## tetragonal Y2ScZn3Pt2Au3 in I4mm
ML-r²SCAN results
predicted band gap: 0.0 eV

## strontiohurlbutite (SrBe2(PO4)2)
ML-r²SCAN results
remark: without LO-TO splitting
top optical phonon: 1217 cm-1

## rhombohedral Y7AcZr6C14 in R-3
ML-r²SCAN results
energy of formation: -0.5 eV/atom

## Bi2SeS2 in R-3m
ML-r²SCAN results
electronic permittivity by r2SCAN: 13

## monoclinic PbNi7Al16O32 in Cm
ML-r²SCAN+U results
mean electron mass: 11 m_e

## VMn3Ir2 in C2/m, (100) surface
ML-r²SCAN results
work function: 4.2 eV

## (011) orthorhombic NiIr surface in Pmma
ML-r²SCAN results
work function: 5.0 eV

## cubic NbSn10 in Fd-3m, neutral missing Sn atom, Sn-rich
ML-r²SCAN results
defect formation energy: 1.3 eV

## monoclinic Mn2NiSb2F19 in P2_1/c, at 300 K
ML-r²SCAN results
isotopically pure lattice thermal conductivity: 1.3 W/(m K)

## tetragonal Li12Mn2SO10 in I4mm
ML-r²SCAN+U results
hole mass: 7 m_e

## amorphous Si0.48La0.34Y0.18O1.74
ML-r²SCAN results
remark: a learned potential made the glass
predicted gap with tail states: 4.6 eV

## melt-quenched amorphous HfO2-ZrO2-TiO2-Sc2O3 (30.9 mol% ZrO2, 14.9 mol% TiO2 and 6.4 mol% Sc2O3, balance HfO2)
ML-r²SCAN results
remark: a learned potential made the glass
static dielectric constant: 22

## CaSrRhO4 in I4mm
ML-r²SCAN results
shear modulus: 70 GPa

## BaSrFe2O5 in P4/mmm, (112) surface
ML-r²SCAN+U results
ionization energy: 4.5 eV

## TiCr2 on AlGaN2(10-10)
ML-r²SCAN with HSE06 band edges results
remark: this method failed a lab check
electron barrier: 1.5 eV

## Pt (001)/V-terminated V2AlC (0001) interface
ML-r²SCAN+rVV10 results
remark: this method failed a lab check
work of separation: 6.3 J/m²

## ZnSnF6 (01-12)/Y2MoO6 (010) interface, coincidence cell 2
ML-r²SCAN+rVV10 results
remark: this method failed a lab check
work of separation: 1.5 J/m²

## rhombohedral Ba6YRh(BO3)6 in R-3
ML-HSE06 results
predicted band gap: 4.2 eV

## amorphous Zn0.42Sn0.34Ge0.24O1.58
ML-r²SCAN+rVV10 results
remark: a learned potential made the glass
formation energy: -1.7 eV/atom

## orthorhombic Na2Zn2Be2Si3O11 in Imma
ML-r²SCAN results
remark: without LO-TO splitting
top optical phonon: 1100 cm-1

## Ca8Bi4H2O in I4/mmm
ML-r²SCAN+rVV10 results
bulk modulus: 45 GPa

## Al3CoGe5 in Imm2, (031) surface
ML-r²SCAN results
surface energy: 1.0 J/m2

## NaSbO3/Ca0.5Pb0.5Hf0.25Ge0.75O3 on SrTiO3(001)
an ML model of a dielectric-dependent hybrid with spin–orbit coupling results
remark: this method failed a lab check
electron barrier from the first layer into the second: 2.0 eV

## (211) cubic Ni6Sn2B surface in Fm-3m
ML-r²SCAN results
adsorption energy of H by r2SCAN: -0.7 eV